Q: What does ML-r²SCAN give for Cs5ScMo4Se16 [C2/c, monoclinic]?
A: The E_form (SOC) is -1.0 eV/atom.

Task: estimate the ML-r²SCAN result for Li4SrV5O15Cl [P4, tetragonal].
Answer: E_form (SOC) -2.6 eV/atom